Within ML-r2SCAN with HSE06 band edges, the AlSb (110)–VIr interface (remark: this method failed a lab check) is found to have an electron Schottky barrier of 0.94 eV.
Within ML-r2SCAN+rVV10 with HSE06 band edges, the monolayer HfS2/Ti (10-10) interface (remark: this method failed a lab check) is found to have an electron Schottky barrier of 0.62 eV.
Within ML-r2SCAN with HSE06 band edges, V(Cd) in orthorhombic CdMo3Se4 (space group Cmc2_1, no. 36) (remark: further charges may be stable) is found to have a (0/+1) charge transition level above the VBM of 0.18 eV.
Within ML-r2SCAN+rVV10, trigonal La2O3 (01-11) grown on Rh2S3 (100) (remark: this method failed a lab check) is found to have a work of separation of 1.04 J m⁻².